Output of a DFT surrogate for real and hypothetical materials (not first-principles results)

formula & functional & remark & contact angle [degrees] \\
\hline
Cu (001)/YOF (0001) & ML-r2SCAN+rVV10 & this method failed a lab check & 141 \\
CuZn(110) on CuAlO2(01−12) (delafossite structure) & ML-r2SCAN+rVV10 & this method failed a lab check & 114 \\
CuAu (101)/Li2CO3 (001) & ML-r2SCAN+rVV10 & this method failed a lab check & 134 \\
Be (0001)/Ca-terminated CaSnO3 (010) & ML-r2SCAN+rVV10 & this method failed a lab check & 112 \\
Ti (0001)/NiGe (111) & ML-r2SCAN+rVV10 & this method failed a lab check & 47 \\
Au(001) on TiSi2(001) (C54 structure) & ML-r2SCAN+rVV10 & this method failed a lab check & 10 \\
CuAu(101) on SrF2(111) (fluorite structure) & ML-r2SCAN+rVV10 & this method failed a lab check & 132 \\
Au (001)/SrO-terminated SrTiO3 (001) & ML-r2SCAN+rVV10 & this method failed a lab check & 114 \\